non-crystalline SnO2-TiO2-Al2O3 (46.3 mol% TiO2 and 5.3 mol% Al2O3, balance SnO2); ML-r²SCAN+rVV10 (remark: a learned potential made the glass); E: 128 GPa
Ca2MgB12O21(001) surface (space group No. 6); ML-RPBE; RPBE ΔE_ads(*H): 1.22 eV
Pa-3 PtP2(110) on P63/mmc WS2(0001), fit 2; ML-r²SCAN+rVV10 with HSE06 band edges; valence band step from WS2 to PtP2: -0.26 eV
Sr3SiO5 (space group No. 130), point defect Si_i; ML-HSE06 (remark: further charges may be stable); transition level ε(0/-) measured from the VBM: 4.25 eV
La31Sb (space group Pm-3m), (221) surface; ML-r2SCAN; surface formation energy: 0.75 J/m^2
a-Bi53Sb20Ge19Ga8; ML-r²SCAN+D3 (remark: a learned potential made the glass); predicted bandgap energy with band tails omitted: 1.21 eV
LaCrO4Cl(100) surface (space group No. 14); ML-r2SCAN; ionization energy: 8.37 eV
Ag3TeSe2 (space group No. 11), neutral point defect V_Se, selenium-rich environment; ML-r²SCAN+rVV10; energy of formation: 0.81 eV